Surrogate-model predictions

CuAu(101) on SrMoO4(112) (scheelite structure)
functional: ML-predicted r²SCAN+rVV10
remark: this method failed a lab check: a work of adhesion's change between two substrates
work of separation: 0.68 J/m²

orthorhombic Pd3B(001) on a cubic LuS(100) substrate
functional: ML-predicted r²SCAN+rVV10
work of separation: 2.43 J/m²

fcc Cu(111) on a cubic LaPt2(111) substrate
functional: ML-predicted r²SCAN+rVV10
work of separation: 2.81 J/m²

Li3PO4(010) covered by V(110)
functional: ML-predicted r²SCAN+rVV10
remark: this method failed a lab check: a work of adhesion's change between two substrates
work of separation: 0.97 J/m²

R-3m SrSn2As2(0001) on Im-3m Cr(110)
functional: ML-predicted r²SCAN+rVV10
work of separation: 1.51 J/m²

trigonal SrZn2P2(10-11) on a cubic SiGe(110) substrate
functional: ML-predicted r²SCAN+rVV10
work of separation: 0.88 J/m²

R-3m Sb2Te2Se(0001) on P3221 CaIr2P2(10-10)
functional: ML-predicted r²SCAN+rVV10
work of separation: 0.88 J/m²

P63/mmc MnSb(10-10) on Fm-3m La(111)
functional: ML-predicted r²SCAN+rVV10
work of separation: 2.31 J/m²